| Compound | Space group | System | Method | Remark | Result |
|---|---|---|---|---|---|
| ZnCr₂ZrSe₆ | Imma | - | ML-r2SCAN+rVV10 | - | conduction-band effective mass 0.4 m₀ |
| NbRh₃–3C-SiC(001) interface | - | - | ML-r²SCAN | - | γ_int 1.5 J m⁻² |
| Pu₂Cu₁₇ | R3̄m | - | ML-r²SCAN | - | shear modulus 48 GPa |
| Th₆MgNi₂ | R3̄m | - | ML-r²SCAN | - | bulk modulus K 62 GPa |
| NiF2 | P42/mnm | Ni migration by the interstitial mechanism, charge: 2, path: the easiest | ML-HSE06 on a learned potential's paths | - | E_mig 0.9 eV |
| Na3Ti8VSnS18 | P-3m1 | - | ML-HSE06 | - | predicted energy gap 0.1 eV |
| LiCaAsO₄ | P31c | - | ML-r²SCAN | without LO-TO splitting | highest phonon wavenumber at q = 0 (without LO–TO splitting) 893 1/cm |
| bilayer NbScTe | - | - | ML-r2SCAN+rVV10 | this method failed a lab check | work of separation W_sep 0.44 J m⁻² |
| Ca₃Al₂N₄ | C2/m | - | ML-r²SCAN | - | static εr 15 |
| P42/mnm IrO2(110) on Fm-3m LaN(100) | - | - | ML-r2SCAN+rVV10 | this method failed a lab check | W_sep 2.3 J m⁻² |
| La2PbW2O10 | Pm | - | ML-r²SCAN | - | bulk modulus K 105 GPa |
| La2Sn2O5 | C2/c | - | ML-r²SCAN | - | electronic contribution to the dielectric constant from r2SCAN 5.4 |
| Li₂Ac₈AlPtO₁₆ | Cc | - | ML-r²SCAN | - | mean linear CTE at 300 K 11 ×10⁻⁶ K⁻¹ |
| MgCu5 | C2/m | - | ML-r²SCAN | - | formation energy per atom 0.0 eV/atom |
| La₄YScBi₂Se₁₂ | Cmm2 | - | ML-r2SCAN+rVV10 | - | conduction-band effective mass 0.9 m₀ |
| non-crystalline (SnO₂)₀.₆₇₈(ZnO)₀.₂₁₁(Lu₂O₃)₀.₀₆₇(In₂O₃)₀.₀₄₄ | - | - | ML-r2SCAN+rVV10 | a learned potential made the glass | E_form -2.0 eV/atom |
| non-crystalline Ge₂₂Te₇₄Se₄ (at.%) | - | - | ML-r2SCAN with HSE06's shift | a learned potential made the glass; this method failed a lab check | predicted optical band gap (Tauc) 0.6 eV |
| ScFeO3 | Pcca | (012) surface, from the bulk band edges | ML-r²SCAN | - | ionization energy 6.4 eV |
| SrSi₄O₉ | P2₁ | - | ML-r²SCAN | - | optical dielectric constant 2.6 |
| Zn4Ni3Si3I | P-6m2 | - | ML-r²SCAN | - | shear modulus 28 GPa |
| AlO(OH) | Pca2₁ | (100) surface plane | ML-r²SCAN | - | surface energy γ 1.0 J m⁻² |
| RbLuS₂(101̄1)/Ag₂BaSnS₄(001) interface, lattice match 2 | - | - | ML-r2SCAN+rVV10 | this method failed a lab check | W_sep 0.5 J m⁻² |
| Gd₂Se₂BrCl | Pmm2 | - | ML-r2SCAN+rVV10 | - | predicted energy gap 2.3 eV |
| K₄MoO₄ | P4̄2₁c | - | ML-HSE06 | - | predicted energy gap 2.3 eV |